compound; theory; remark; interface separation energy [J/m^2]
WO₃(−101) with a Cd(0001) overlayer; ML-r2SCAN+rVV10; this method failed a lab check; 0.6
WSi-ended W₅Si₃(110) with an Ir(111) overlayer; ML-r2SCAN+rVV10; this method failed a lab check; 5.5
LaOBr(001) with a Tl(0001) overlayer; ML-r2SCAN+rVV10; this method failed a lab check; 0.3
Cu(111) on CaWO4(001) (scheelite structure); ML-r2SCAN+rVV10; this method failed a lab check; 0.5
PbO(001) with a CuPd(110) overlayer; ML-r2SCAN+rVV10; this method failed a lab check; 1.1
Nb₂O₅(111) with a Na(110) overlayer; ML-r2SCAN+rVV10; this method failed a lab check; 1.2
BaF₂(111) with a CuAu(101) overlayer; ML-r2SCAN+rVV10; this method failed a lab check; 0.5
Sc-ended ScB₂(0001) with a Cd(0001) overlayer; ML-r2SCAN+rVV10; this method failed a lab check; 2.3
SrO-ended SrTiO₃(001) with a Mg(0001) overlayer; ML-r2SCAN+rVV10; this method failed a lab check; 0.7
BaO-ended BaSnO₃(001) with a Sr(111) overlayer; ML-r2SCAN+rVV10; this method failed a lab check; 0.9
Li₂SiO₃(100) with a Ni(111) overlayer; ML-r2SCAN+rVV10; this method failed a lab check; 0.6
Sn(100) on TaN-ended Ta2N(−12−11) (ε-Fe2N structure); ML-r2SCAN+rVV10; this method failed a lab check; 2.4